Machine-learning estimates, not calculations

At the ML-estimated r²SCAN+rVV10 level, cubic NiAl(110)/tetragonal Bi$_2$O$_2$Te(103) (remark: this method failed a lab check: work of separation) shows a work of separation per unit area of 1.28 J/m².

According to ML-estimated r²SCAN+rVV10, tetragonal FeNi(001)/orthorhombic ThS$_2$(001) (remark: this method failed a lab check: work of separation) has a work of separation per unit area of 1.99 J/m².

At the ML-estimated r²SCAN+rVV10 level, Fm-3m TbAs(100) on P63/mmc Hf(0001) shows a work of separation per unit area of 2.48 J/m².

According to ML-estimated r²SCAN+rVV10, cubic Fe(111)/C40 NbGe$_2$(10-10) has a work of separation per unit area of 3.83 J/m².

At the ML-estimated r²SCAN+rVV10 level, trigonal PtSe$_2$(0001)/orthorhombic InGaN$_2$(010) [wurtzite (10-10)] (remark: this method failed a lab check: work of separation) shows a work of separation per unit area of 0.67 J/m².

At the ML-estimated r²SCAN+rVV10 level, tetragonal K$_2$UO$_4$(001)/cubic Li$_2$Se(110) shows a work of separation per unit area of 0.44 J/m².

At the ML-estimated r²SCAN+rVV10 level, cubic C(110)/orthorhombic Rb$_2$S$_3$(100) shows a work of separation per unit area of 1.3 J/m².

At the ML-estimated r²SCAN+rVV10 level, cubic ScAl$_3$(100)/cubic SrTiO$_3$(100) (remark: this method failed a lab check: work of separation) shows a work of separation per unit area of 2.24 J/m².

According to ML-estimated r²SCAN+rVV10, cubic DyH$_2$(111)/orthorhombic MoP$_2$(021) has a work of separation per unit area of 2.06 J/m².

At the ML-estimated r²SCAN+rVV10 level, cubic TiIr$_3$(111)/hexagonal GaN(0001)B (remark: this method failed a lab check: work of separation) shows a work of separation per unit area of 2.9 J/m².

At the ML-estimated r²SCAN+rVV10 level, NaTl-type LiGa(111)/cubic YPt$_3$(111) shows a work of separation per unit area of 2.05 J/m².

According to ML-estimated r²SCAN+rVV10, P4/mmm TiAl(110) on R-3m MoB2(01-12) has a work of separation per unit area of 4.14 J/m².